Approximate values from a learned model (not calculations):

LiGaCl$_4$ (lithium tetrachlorogallate) (Pnma, No. 62) by ML-r2SCAN+rVV10 => c-axis hole effective mass 7.2 m0